A fitted model's guesses

compound; symmetry; functional; result
WCo3Ti2; No. 123; ML-DFT-r2SCAN; elastic constant (C11) 312 GPa
GeOF2; No. 52; ML-r2SCAN+rVV10; predicted least direct gap 4.94 eV